| formula | space group | functional | remark | result |
|---|---|---|---|---|
| rhombohedral calcium tungstate (CaWO4) | R-3 | ML-r²SCANh | - | static εr 7 |
| monoclinic GaLiO6Ti2 | C2/c | ML-r²SCAN | - | optical dielectric constant 4.1 |
| amorphous Sn16.8Si14.7K3.5O64.9 | - | ML-r²SCAN with HSE06's shift | a learned potential made the glass; this method failed a lab check | estimated optical band gap Eg from the Tauc plot 3.5 eV |
| trigonal EuF3Rb | P-3m1 | ML-r²SCAN | - | estimated band-gap energy 0.1 eV |
| amorphous Si31.8Ta1.3O66.9 | - | an ML model of a learned potential | - | ρ_mass 2.4 g cm⁻³ |
| rhombohedral PdCoO2(01-15)/low-pressure magnesium boron nitride (10-10) contact | - | ML-r²SCAN+rVV10 with HSE06 band edges | this method failed a lab check | Ec − EF at the interface 1.3 eV |
| monoclinic Au2La6SrY | Cm | ML-r²SCAN | - | estimated band-gap energy 0.0 eV |
| rhombohedral Cd3IrO6 | R-3 | ML-r²SCAN | - | mean κ_lat at 300 K with no phonon–isotope scattering (r2SCAN phonon BTE) 4 W/m·K |